Approximate values from a learned model for real and hypothetical materials (not first-principles results).

ML-r2SCAN meta-GGA predicts that Co2AlAs3P6O27 (space group #4) has an average LTC at 300 K excluding isotope scattering, from r2SCAN Boltzmann transport calculations of 2.23 W/m·K.
ML-r2SCAN meta-GGA predicts that Li4Dy2Y3Bi3Se14 (space group Cc) (at 300 K) has an isotopically pure κ_ph of 0.94 W/m·K.
ML-r²SCAN+rVV10 predicts that Au2S (space group #129) (calculated at 300 K) has an isotopically pure κ_ph of 2.46 W/m·K.
ML-r2SCAN meta-GGA gives spinel-like CoLiO2 (temperature: 300) an average LTC at 300 K excluding isotope scattering, from r2SCAN Boltzmann transport calculations of 18.1 W/m·K.
ML-r2SCAN meta-GGA predicts that VAlCa2O5 (space group #10) (calculated at 300 K) has an isotopically pure κ_ph of 5.5 W/m·K.
ML-r²SCAN+rVV10 gives ScNaK2Cl6 (space group #14) (calculated at 300 K) an isotopically pure κ_ph of 0.63 W/m·K.
ML-r2SCAN meta-GGA predicts that ScTaSi2O8 (space group I-4m2) (at 300 K) has an isotopically pure κ_ph of 16.7 W/m·K.
ML-r2SCAN meta-GGA gives Ga4CdSb4Te (space group #160) an average LTC at 300 K excluding isotope scattering, from r2SCAN Boltzmann transport calculations of 9.2 W/m·K.